{"formula": "amorphous Ti49Si38Pt13 oxide", "xc": "ML-r2SCAN+rVV10", "remark": "a learned potential made the glass", "mass density (ρ) [g/cc]": 3.65}